{"formula": "orthorhombic Li₂Cd₂HgTe₂S₂", "sg": "Pnma", "case": "temperature: 300", "xc": "ML-r2SCAN+rVV10", "mean lattice thermal conductivity with one isotope of each element at 300 K by the Boltzmann equation in r2SCAN [W/(m K)]": 0.94}
{"formula": "tetragonal Cs₂Fe₃As₆O₂₅", "sg": "P4₂/m", "case": "calculated at 300 K", "xc": "ML-r2SCAN+U", "isotopically pure lattice thermal conductivity [W/(m K)]": 1.40}
{"formula": "orthorhombic zinc platinum oxide Zn₃PtO₅", "sg": "Pbam", "case": "calculated at 300 K", "xc": "ML-r2SCAN meta-GGA", "isotopically pure lattice thermal conductivity [W/(m K)]": 8.8}
{"formula": "triclinic MoO(SeO₄)", "sg": "P1̄", "case": "calculated at 300 K", "xc": "ML-r2SCAN+U", "isotopically pure lattice thermal conductivity [W/(m K)]": 2.93}
{"formula": "hexagonal lanthanum cobalt chromium oxide La₂CoCrO₆", "sg": "P6₃", "case": "calculated at 300 K", "xc": "ML-r2SCAN+U", "isotopically pure lattice thermal conductivity [W/(m K)]": 4.5}
{"formula": "triclinic sodium rhenium oxide Na₄ReO₅", "sg": "P1̄", "case": "calculated at 300 K", "xc": "ML-r2SCAN meta-GGA", "isotopically pure lattice thermal conductivity [W/(m K)]": 2.51}
{"formula": "monoclinic Ca₂Y₂Sc₃GaO₁₁", "sg": "P2₁/c", "case": "temperature: 300", "xc": "ML-r2SCAN meta-GGA", "mean lattice thermal conductivity with one isotope of each element at 300 K by the Boltzmann equation in r2SCAN [W/(m K)]": 2.67}
{"formula": "rhombohedral Na₃In₅Se₄S₅", "sg": "R3m", "case": "temperature: 300", "xc": "ML-r2SCAN+rVV10", "mean lattice thermal conductivity with one isotope of each element at 300 K by the Boltzmann equation in r2SCAN [W/(m K)]": 1.43}
{"formula": "TlAl3As4", "sg": "P-43m", "case": "at 300 K", "xc": "ML-r2SCAN meta-GGA", "isotopically pure lattice thermal conductivity [W/(m K)]": 15.4}
{"formula": "hexagonal ordered Sr₀.₇₅Ca₀.₂₅HfN₂", "sg": "P6₃/mmc", "xc": "ML-r2SCAN+rVV10", "mean lattice thermal conductivity with one isotope of each element at 300 K by the Boltzmann equation in r2SCAN [W/(m K)]": 7.4}
{"formula": "monoclinic C₁₆H₁₆N₆", "sg": "P2₁/c", "case": "temperature: 300", "xc": "ML-r2SCAN meta-GGA", "mean lattice thermal conductivity with one isotope of each element at 300 K by the Boltzmann equation in r2SCAN [W/(m K)]": 1.53}
{"formula": "monoclinic RaLa₄In₄Se₆S₇", "sg": "P2₁/m", "xc": "ML-r2SCAN meta-GGA", "mean lattice thermal conductivity with one isotope of each element at 300 K by the Boltzmann equation in r2SCAN [W/(m K)]": 0.77}
{"formula": "orthorhombic copper gallium zirconium sulfide CuGaZrS₃", "sg": "Cmcm", "case": "calculated at 300 K", "xc": "ML-r2SCAN+rVV10", "isotopically pure lattice thermal conductivity [W/(m K)]": 1.59}
{"formula": "trigonal Zn₄Te₃PSeO₃", "sg": "P3₁21", "case": "temperature: 300", "xc": "ML-r2SCAN+rVV10", "mean lattice thermal conductivity with one isotope of each element at 300 K by the Boltzmann equation in r2SCAN [W/(m K)]": 1.18}
{"formula": "triclinic Rb₅Nd₇C₅O₁₀", "sg": "P1̄", "xc": "ML-r2SCAN meta-GGA", "mean lattice thermal conductivity with one isotope of each element at 300 K by the Boltzmann equation in r2SCAN [W/(m K)]": 1.14}
{"formula": "monoclinic rubidium tantalum oxide Rb₂Ta₄O₁₁", "sg": "C2/m", "case": "calculated at 300 K", "xc": "ML-r2SCAN meta-GGA", "isotopically pure lattice thermal conductivity [W/(m K)]": 2.79}
{"formula": "trigonal iron titanium oxide Fe₄Ti₂O₉", "sg": "P3", "case": "calculated at 300 K", "xc": "ML-r2SCAN meta-GGA", "isotopically pure lattice thermal conductivity [W/(m K)]": 5.6}
{"formula": "monoclinic lithium lanthanum silver selenide LiLa₃Ag₂Se₆", "sg": "P2₁/c", "xc": "ML-r2SCAN meta-GGA", "mean lattice thermal conductivity with one isotope of each element at 300 K by the Boltzmann equation in r2SCAN [W/(m K)]": 0.68}
{"formula": "Ca4SiGeO8", "sg": "F-43m", "case": "at 300 K", "xc": "ML-r2SCAN+U", "isotopically pure lattice thermal conductivity [W/(m K)]": 5.9}
{"formula": "GdVO4", "sg": "I41/a", "case": "at 300 K", "xc": "ML-r2SCAN meta-GGA", "isotopically pure lattice thermal conductivity [W/(m K)]": 6.4}
{"formula": "SrGd2O4", "sg": "Cmcm", "xc": "ML-r2SCAN meta-GGA", "mean lattice thermal conductivity with one isotope of each element at 300 K by the Boltzmann equation in r2SCAN [W/(m K)]": 5.8}
{"formula": "tetragonal LaY(AsO₄)₂", "sg": "I4̄", "case": "calculated at 300 K", "xc": "ML-r2SCAN meta-GGA", "isotopically pure lattice thermal conductivity [W/(m K)]": 6.4}
{"formula": "monoclinic cadmium silver fluoride Cd₂AgF₅", "sg": "C2/c", "case": "calculated at 300 K", "xc": "ML-r2SCAN+U", "isotopically pure lattice thermal conductivity [W/(m K)]": 1.24}
{"formula": "Sr3Au3N5", "sg": "C2/c", "xc": "ML-r2SCAN meta-GGA", "mean lattice thermal conductivity with one isotope of each element at 300 K by the Boltzmann equation in r2SCAN [W/(m K)]": 2.78}